Machine-learning estimates, not calculations

Feᵢ-Ta_Hf in m-hafnium dioxide was studied in ML-predicted HSE06, where its binding energy (positive if they attract) (Ta_Hf(-1) + Fe_i(-1) → Ta_Hf–Fe_i(-2)) equals 0.39 eV.
Oᵢ-Mg_Si in α-quartz silicon dioxide (No. 154) was studied in ML-HSE06, where its binding energy (positive if they attract) (Mg_Si(-2) + O_i(0) → Mg_Si–O_i(-2)) equals 0.6 eV.
Within ML-HSE06, W_Hf-Al_Zr in ordered Hf₀.₅Zr₀.₅O₂ (No. 7) (ordered alloy structure) is found to have a binding energy (positive if they attract) (Al_Zr(0) + W_Hf(+2) → Al_Zr–W_Hf(+2)) of 0.35 eV.
Within ML-HSE06, Oᵢ-S_O in bixbyite indium sesquioxide is found to have a binding energy (positive if they attract) (S_O(+4) + O_i(+1) → S_O–O_i(+5)) of 2.06 eV.
Clᵢ-Sc_Ce in fluorite cerium(IV) oxide was studied in ML-estimated HSE06, where its binding energy (positive if they attract) (Sc_Ce(-1) + Cl_i(0) → Sc_Ce–Cl_i(-1)) equals 0.87 eV.
Within ML-predicted HSE06, Sb_Si-B_Si in beta-trisilicon tetranitride (No. 176) is found to have a binding energy (positive if they attract) (B_Si(0) + Sb_Si(+1) → B_Si–Sb_Si(+1)) of 0.31 eV.
V_Zr-As_O in baddeleyite (zirconium oxide) was studied in estimated HSE06, where its binding energy (positive if they attract) (As_O(+1) + v_Zr(-4) → As_O–v_Zr(-3)) equals 3.02 eV.
Within ML-HSE06, P_Te-N_Te in zinc-blende ZnTe is found to have a binding energy (positive if they attract) (N_Te(-1) + P_Te(-1) → N_Te–P_Te(-2)) of -0.23 eV.
Mnᵢ-Liᵢ in c-elemental silicon was studied in ML-HSE06, where its binding energy (positive if they attract) (Li_i(+1) + Mn_i(+1) → Li_i–Mn_i(+2)) equals -0.04 eV.
Within ML-predicted HSE06, Cu on W's site next to Na on W's site in 2H-WSe2 (P63/mmc) is found to have a binding energy (positive if they attract) (Cu_W(0) + Na_W(0) → Cu_W–Na_W(0)) of 1.53 eV.
Within ML-estimated HSE06, Na on Hf's site next to Y on Hf's site in HfSiO4 (I41/amd) is found to have a binding energy (positive if they attract) (Fermi level at the valence band's top) of 0.34 eV.
Within ML-HSE06, Hf_Si-Fe_Si in Si₂N₂O (disilicon dinitride oxide) (No. 36) is found to have a binding energy (positive if they attract) (Fermi level at the conduction band's bottom) of -0.9 eV.
Mg_Ga-Cl_N in hexagonal gallium(III) nitride was studied in estimated HSE06, where its binding energy (positive if they attract) (Fermi level at mid-gap) equals 1.37 eV.
Within ML-HSE06, Ta on Al's site next to Y on Al's site in alpha-Al2O3 (R-3c) is found to have a binding energy (positive if they attract) (Fermi level at mid-gap) of 0.21 eV.
Hᵢ-Crᵢ in zinc-blende indium(III) phosphide (No. 216) was studied in ML-estimated HSE06, where its binding energy (positive if they attract) (Cr_i(+1) + H_i(+1) → Cr_i–H_i(+2)) equals -0.04 eV.
Cu on Mg's site next to Sb on Mg's site in MgO (Fm-3m) was studied in ML-estimated HSE06, where its binding energy (positive if they attract) (Cu_Mg(-1) + Sb_Mg(-1) → Cu_Mg–Sb_Mg(-2)) equals 0.17 eV.